crystal	method	remark	energy of formation [eV atom⁻¹]
glassy Nb2O5-La2O3-SiO2 (18.2 mol% SiO2 and 17.3 mol% La2O3, balance Nb2O5)	ML-r2SCAN+rVV10	a learned potential made the glass	-3.0
glassy B0.47Si0.44Ti0.09OxNy (N/(N+O) = 0.38)	ML-r2SCAN+rVV10	a learned potential made the glass	-2.0
glassy SiO2-HfO2-Ta2O5 (35.3 mol% HfO2 and 17.6 mol% Ta2O5, balance SiO2)	ML-r2SCAN+rVV10	a learned potential made the glass	-3.2
amorphous Zr76Ti24 oxide	ML-r2SCAN+rVV10	a learned potential made the glass	-3.6
a-Ga73Al17C10	ML-DFT-r2SCAN	a learned potential made the glass	0.1
amorphous Nb51Zr38Bi11 oxide	ML-r2SCAN+rVV10	a learned potential made the glass	-3.0
a-Ca67Mg14Ti10W9	ML-DFT-r2SCAN	a learned potential made the glass	0.2
amorphous Ge46La28K26 oxide	ML-r2SCAN+rVV10	a learned potential made the glass	-2.5
amorphous Sn47Se24Zr15Zn14 oxide	ML-r2SCAN+rVV10	a learned potential made the glass	-1.9
glassy Hf0.91Mg0.09OxNy (N/(N+O) = 0.43)	ML-r2SCAN+rVV10	a learned potential made the glass	-2.8
glassy Se40Te34Nb26	ML-r2SCAN+rVV10	a learned potential made the glass	-0.4
glassy ZnO-doped La2O3 (9.5 mol% ZnO)	ML-r2SCAN+rVV10	a learned potential made the glass	-3.6
a-Cu51B35Fe14	ML-DFT-r2SCAN	a learned potential made the glass	0.1
glassy Zr0.4Al0.37Hf0.23OxNy (N/(N+O) = 0.32)	ML-r2SCAN+rVV10	a learned potential made the glass	-2.8
glassy B52Ti44H4 (2.212 g/cc)	ML-r2SCAN+rVV10	a learned potential made the glass	-0.4
glassy SiOxNy (N/(N+O) = 0.57)	ML-r2SCAN+rVV10	a learned potential made the glass	-1.8
amorphous Al45Sr28B27 oxide	ML-r2SCAN+rVV10	a learned potential made the glass	-3.1
glassy Al2O3-ZrO2-K2O-B2O3 (37.2 mol% Al2O3, 10.9 mol% K2O and 7 mol% B2O3, balance ZrO2)	ML-r2SCAN+rVV10	a learned potential made the glass	-3.2
amorphous In61H24N15 at 2.656 g/cm³	ML-r2SCAN+rVV10	a learned potential made the glass	0.1
amorphous Zn42Ga40Sn18 oxide	ML-r2SCAN+rVV10	a learned potential made the glass	-1.8
glassy Sb52Se42Ti6	ML-r2SCAN+rVV10	a learned potential made the glass	-0.2
glassy Al2O3-SrO-Nb2O5-SiO2 (25.2 mol% Al2O3, 18.7 mol% Nb2O5 and 7.2 mol% SiO2, balance SrO)	ML-r2SCAN+rVV10	a learned potential made the glass	-3.2
amorphous Ta68W19Co13 oxide	ML-r2SCAN+rVV10	a learned potential made the glass	-2.8
glassy Mo48B45Si7	ML-DFT-r2SCAN	a learned potential made the glass	-0.1
glassy SiO2-Sc2O3-Al2O3 (21.2 mol% Sc2O3 and 11.3 mol% Al2O3, balance SiO2)	ML-r2SCAN+rVV10	a learned potential made the glass	-3.2
amorphous Hf49Co34Si17 oxide	ML-r2SCAN+rVV10	a learned potential made the glass	-3.1
amorphous Ge71Ta23La6 oxide	ML-r2SCAN+rVV10	a learned potential made the glass	-2.2
amorphous Hf71La13Ta11Al5 oxide	ML-r2SCAN+rVV10	a learned potential made the glass	-3.7
amorphous Mo76Ti14N10 at 2.424 g/cm³	ML-r2SCAN+rVV10	a learned potential made the glass	0.1
amorphous Al75Sr13La12 oxide	ML-r2SCAN+rVV10	a learned potential made the glass	-3.3
glassy Zr0.56Si0.44O2	ML-r2SCAN+rVV10	a learned potential made the glass	-3.3
glassy Se52Sn25Ge23	ML-r2SCAN+rVV10	a learned potential made the glass	-0.2